Estimates, from a fitted model

# ML-estimated electrical resistivity [μΩ cm]; ML-estimated volume modulus [GPa]
Ba-Sn-Ir compound Ba3Sn13Ir4 | 146 74
hafnium monosulfide | 51 150
In-Fe-Ir compound InFeIr2 | 33.3 230
tantalum germanide (Ta5Ge3) | 115 210
Li7La3CuGe3C4 | 117 70
K-Co compound KCo (P6_3/mmc) | 38.9 13